According to ML-r2SCAN, Mn4GeSe2 in P-3m1 has a predicted band gap of 0.52 eV.

According to ML-r2SCAN, Ta₃P₆TeO₂₄ in R3, #146 has a predicted band gap of 0.30 eV.

According to ML-r2SCAN, Sc₄MgRu₃ intermetallic in P4/mmm, #123 has a predicted band gap of 0.00 eV.

According to ML-r2SCAN, Hf₃Rh₂In₃ intermetallic in P6̄2m, #189 has a predicted band gap of 0.00 eV.

At the ML-r2SCAN+rVV10 level, Ge₃W₄Se₁₁ in P3̄, #147 shows a predicted band gap of 0.82 eV.

According to ML-r2SCAN, Ti3Ga3Cu4Pt in C2/m has a predicted band gap of 0.00 eV.

At the ML-r2SCAN+rVV10 level, Tl2HgGeSe4 in I-42m shows a predicted band gap of 0.74 eV.

At the ML-r2SCAN level, Mn₅V₁₀Ga₁₂Cu₂Pd in P4/mmm, #123 shows a predicted band gap of 0.00 eV.

At the ML-r2SCAN level, V₂CaIr₉ intermetallic in P4/mmm, #123 shows a predicted band gap of 0.00 eV.

At the ML-r2SCAN+rVV10 level, Ba₁₅MgTlRh₃ intermetallic in Cmcm, #63 shows a predicted band gap of 0.00 eV.

At the ML-r2SCAN level, Sc₃PdSi₃ (scandium palladium silicide) in C2/m, #12 shows a predicted band gap of 0.00 eV.

According to ML-r2SCAN, SrThSc₄Co₉Pt₃ in P4/mmm, #123 has a predicted band gap of 0.00 eV.